About these data: all values are estimated by a machine-learned model of the named method and are neither calculated nor measured. Some random noise has been added.

In the case of the Na(110)/B-ended aluminium diboride-type ZrB2(0001) stack with N at an areal density of 3.8 nm^-2 between the layers (remark: not checked against measurements), the work of separation (relaxed, with the impurity staying on whichever surface gives the lower energy) from ML-predicted r2SCAN is 1.3 J/m².
Estimated binding energy for the nearest-neighbour configuration of substitutional B on the Te site and a single H adatom in monolayer MoTe2 (remark: all defects neutral) (ML-predicted HSE06): 1.5 eV.
The ML-predicted HSE06 functional places the neutral-pair binding energy (positive when the pair is more stable than its separate neutral parts) for the first-neighbour pair formed by Sb occupying one O site and W at an interstitial site in rutile GeO2 at about 0.7 eV.
ML-predicted HSE06 | SiGe with Be on the Ge sublattice sitting right next to the F interstitial | pair dissociation energy (energy needed to split the neutral pair into isolated neutral defects) | 1.79 eV
The ML-predicted r2SCAN prediction for the best-site segregation energy of a single C atom replacing Si sitting between the AuZn film and the Si(110) surface (remark: an idealized interface) is -0.7 eV.
Estimated trap binding energy (last interstitial only, all species neutral, positive if trapped) for vanadium at an interstitial site added to a vacancy decorated with three B on adjacent substitutional sites in Si (ML-predicted HSE06): 3.52 eV.
ML-predicted r2SCAN+rVV10 puts the relaxed interfacial work of separation for CrB-type VB(101) covered first with 7.4e14 H atoms per square centimetre and then with TiN(001) (remark: this method has passed no lab check, and failed one on pairs that react) at about 1.9 J/m².
What does ML-predicted r2SCAN give for the impurity-modified work of separation of the Cu3Au(111)-on-Al-ended 211 MAX-type Ti2AlN(0001) interface carrying N at 8.1 atoms per nm² (remark: not checked against measurements)? 1.49 J/m².
When a complex of a single Nb interstitial and an extra Ru atom between lattice sites at nearest-neighbour separation in silicon is treated with ML-predicted HSE06, the binding energy (cost of moving the two defects far apart, all species neutral) is 0.78 eV.
